Surrogate-model predictions

formula & theory & remark & result \\
\hline
wurtzite-stannite Cu$_2$MgSiS$_4$(010) on a cubic calcium telluride (100) substrate & estimated r2SCAN+rVV10 & - & ideal work of separation (W$_{sep}$) 0.37 J m-2 \\
face-centered cubic silver(100) on a cubic BaNbO$_3$(110) substrate & estimated r2SCAN+rVV10 & - & ideal work of separation (W$_{sep}$) 1.03 J m-2 \\
body-centered cubic niobium(111) on a hexagonal Sc$_5$Ge$_3$(10-11) substrate & estimated r2SCAN+rVV10 & - & ideal work of separation (W$_{sep}$) 3 J m-2 \\
β-Co(110) on a pyrite-type platinum diarsenide (110) substrate & estimated r2SCAN+rVV10 & this method failed a lab check: work of separation & ideal work of separation (W$_{sep}$) 2.89 J m-2 \\
cobalt aluminide (110) on a Si-terminated titanium silicon carbide (0001) substrate & estimated r2SCAN+rVV10 & this method has passed no lab check, and failed one on pairs that react & separation work 3.77 J m-2 \\
tetragonal BaNb$_4$O$_6$(001) on a cubic zinc telluride (110) substrate & estimated r2SCAN+rVV10 & this method failed a lab check: work of separation & ideal work of separation (W$_{sep}$) 0.55 J m-2 \\
cubic lanthanum antimonide (100) on a L-Mg$_2$NF(001) substrate & estimated r2SCAN+rVV10 & this method failed a lab check: work of separation & ideal work of separation (W$_{sep}$) 0.7 J m-2 \\
body-centered cubic lithium(110) on a monoclinic Nb$_2$Se(001) substrate & estimated r2SCAN+rVV10 & - & ideal work of separation (W$_{sep}$) 1.25 J m-2 \\
cubic Laves phase MgCu$_2$(100) on a cubic V$_3$Sn(100) substrate & estimated r2SCAN+rVV10 & - & ideal work of separation (W$_{sep}$) 3.5 J m-2 \\
orthorhombic FeAl$_3$Si$_2$(001) on an orthorhombic platinum digermanide (110) substrate & estimated r2SCAN+rVV10 & - & ideal work of separation (W$_{sep}$) 2.4 J m-2 \\
cubic niobium-tin(100) on a body-centered cubic niobium(100) substrate & estimated r2SCAN+rVV10 & - & ideal work of separation (W$_{sep}$) 4.23 J m-2 \\
cubic cobalt aluminide (110) on a hexagonal scandium monotelluride (10-13) substrate & estimated r2SCAN+rVV10 & - & ideal work of separation (W$_{sep}$) 2.36 J m-2 \\